Output of a DFT surrogate (not calculations):

With ML-r²SCAN, we obtain for Al19Cu12Mn15Ni54 amorphous alloy (remark: a learned potential made the glass) a gravimetric density of 7.32 g/cm³.

With ML-r2SCAN+rVV10, we obtain for a-As10Bi42Se48 (remark: a learned potential made the glass) a gravimetric density of 6.49 g/cm³.

With ML-r2SCAN+rVV10, we obtain for a-Al0.37Zr0.34Bi0.29O1.67 (remark: a learned potential made the glass) a gravimetric density of 5.92 g/cm³.

With ML-r2SCAN+rVV10, we obtain for a-Si0.72Zr0.21Al0.07OxNy (N/(N+O) = 0.35) (remark: a learned potential made the glass) a gravimetric density of 3.29 g/cm³.

Calculations on non-crystalline Si21.1Ge9.7Sr3.8O65.4 with ML-r2SCAN+rVV10 (remark: a learned potential made the glass) yield a gravimetric density of 2.99 g/cm³.

With ML-r2SCAN+rVV10, we obtain for a-Si0.83La0.14Nb0.03OxNy (N/(N+O) = 0.19) (remark: a learned potential made the glass) a gravimetric density of 3.20 g/cm³.

Calculations on a-Si0.71Al0.17Y0.09Zr0.03OxNy (N/(N+O) = 0.38) with ML-r2SCAN+rVV10 (remark: a learned potential made the glass) yield a gravimetric density of 3.13 g/cm³.

With ML-r2SCAN+rVV10, we obtain for a-Si0.66Mg0.24Zr0.1O1.76 (remark: a learned potential made the glass) a gravimetric density of 2.79 g/cm³.

With ML-r²SCAN, we obtain for amorphous Ni90B10 (remark: a learned potential made the glass) a gravimetric density of 8.75 g/cm³.

With ML-r2SCAN+rVV10, we obtain for a-La0.45Sn0.42Lu0.13O1.71 (remark: a learned potential made the glass) a gravimetric density of 6.71 g/cm³.

Calculations on a-Al0.71Hf0.29OxNy (N/(N+O) = 0.61) with ML-r2SCAN+rVV10 (remark: a learned potential made the glass) yield a gravimetric density of 5.59 g/cm³.

Calculations on amorphous Si49Al31Co14Zr6 oxynitride with 16% N with ML-r2SCAN+rVV10 (remark: a learned potential made the glass) yield a gravimetric density of 3.13 g/cm³.

Calculations on amorphous Y49Fe36B15 with ML-r²SCAN (remark: a learned potential made the glass) yield a gravimetric density of 5.10 g/cm³.

With ML-r2SCAN+rVV10, we obtain for a-In0.47Zn0.33Sn0.2O1.435 (remark: a learned potential made the glass) a gravimetric density of 6.52 g/cm³.

With ML-r2SCAN+rVV10, we obtain for a-Se92Ti8 (remark: a learned potential made the glass) a gravimetric density of 4.20 g/cm³.

Calculations on Fe62Si25Y8Zr5 amorphous alloy with ML-r²SCAN (remark: a learned potential made the glass) yield a gravimetric density of 6.34 g/cm³.

With ML-r2SCAN+rVV10, we obtain for a-Y0.61La0.39O1.5 (remark: a learned potential made the glass) a gravimetric density of 5.53 g/cm³.

Calculations on amorphous Sn59In17Si17Zn7 oxide with ML-r2SCAN+rVV10 (remark: a learned potential made the glass) yield a gravimetric density of 5.88 g/cm³.

Calculations on a-B26Cu34Si18Zr22 with ML-r²SCAN (remark: a learned potential made the glass) yield a gravimetric density of 6.39 g/cm³.

With ML-r²SCAN, we obtain for B11Co61Fe28 amorphous alloy (remark: a learned potential made the glass) a gravimetric density of 8.23 g/cm³.

Calculations on amorphous Ti58Zn42 oxide with ML-r2SCAN+rVV10 (remark: a learned potential made the glass) yield a gravimetric density of 4.55 g/cm³.

Calculations on Al15B25Fe54Si6 amorphous alloy with ML-r²SCAN (remark: a learned potential made the glass) yield a gravimetric density of 6.10 g/cm³.

With ML-r2SCAN+rVV10, we obtain for a-Ge0.38Nb0.37Ti0.25O2.185 (remark: a learned potential made the glass) a gravimetric density of 3.96 g/cm³.

Calculations on amorphous Ge17Ag18S65 with ML-r2SCAN+rVV10 (remark: a learned potential made the glass) yield a gravimetric density of 3.79 g/cm³.